Output of a DFT surrogate for possibly hypothetical materials (not first-principles results).

With ML-r2SCAN+rVV10, we obtain for the PtCl2(H2O)2 homobilayer (remark: this method failed a lab check) a work of separation of 0.45 J/m². With ML-r2SCAN+rVV10, we obtain for bilayer Bi2S2Se (remark: this method failed a lab check) a work of separation of 0.28 J/m². Calculations on bilayer Ti2AsTe2 with ML-r2SCAN+rVV10 (remark: this method failed a lab check) yield a work of separation of 0.37 J/m². Calculations on 2L-CdBr<sub>2</sub> (SG 166) with ML-r2SCAN+rVV10 (remark: this method failed a lab check) yield a work of separation of 0.18 J/m². With ML-r2SCAN+rVV10, we obtain for bilayer ScCl<sub>2</sub> (remark: this method failed a lab check) a work of separation of 0.19 J/m². Calculations on bilayer YSBr with ML-r2SCAN+rVV10 (remark: this method failed a lab check) yield a work of separation of 0.20 J/m². With ML-r2SCAN+rVV10, we obtain for bilayer VTe<sub>3</sub> (remark: this method failed a lab check) a work of separation of 0.38 J/m². Calculations on bilayer Nb<sub>2</sub>LiSe<sub>4</sub> with ML-r2SCAN+rVV10 (remark: this method failed a lab check) yield a work of separation of 0.38 J/m². Calculations on bilayer ZrTiTe<sub>4</sub> with ML-r2SCAN+rVV10 (remark: this method failed a lab check) yield a work of separation of 0.34 J/m². With ML-r2SCAN+rVV10, we obtain for bilayer Al2Si4O11 (remark: this method failed a lab check) a work of separation of 0.24 J/m². With ML-r2SCAN+rVV10, we obtain for bilayer ZrSSe (remark: this method failed a lab check) a work of separation of 0.28 J/m². Calculations on bilayer LuNi<sub>2</sub>Te<sub>3</sub> with ML-r2SCAN+rVV10 (remark: this method failed a lab check) yield a work of separation of 0.39 J/m². Calculations on bilayer LaOI with ML-r2SCAN+rVV10 (remark: this method failed a lab check) yield a work of separation of 0.26 J/m². Calculations on bilayer Al2O5 with ML-r2SCAN+rVV10 (remark: this method failed a lab check) yield a work of separation of 0.45 J/m². With ML-r2SCAN+rVV10, we obtain for bilayer Sr2FeO3Cl (remark: this method failed a lab check) a work of separation of 0.35 J/m². With ML-r2SCAN+rVV10, we obtain for bilayer MgBr<sub>2</sub> (remark: this method failed a lab check) a work of separation of 0.17 J/m².